Estimated by a model fitted to DFT

At the estimated r²SCAN+rVV10 level, Pt(001) on top of HfO$_2$(100) (polar orthorhombic hafnia type) (remark: this method failed a lab check: a work of adhesion's change between two substrates) shows an ideal work of separation (W$_{sep}$) of 1.48 J/m^2.
According to estimated r²SCAN+rVV10, Cmcm LaRh(010) on P-4m2 AlInAs2(001) [zincblende (100)] (remark: this method failed a lab check: work of separation) has a separation work of 1.94 J/m^2.
According to estimated r²SCAN+rVV10, tetragonal FePt(100) on top of cubic HfPdSn(110) (remark: this method failed a lab check: work of separation) has a separation work of 3.44 J/m^2.
At the estimated r²SCAN+rVV10 level, hexagonal Mg(10$\bar{1}$1) on top of SnSe(111) (Cmcm) (remark: this method failed a lab check: work of separation) shows a separation work of 1.29 J/m^2.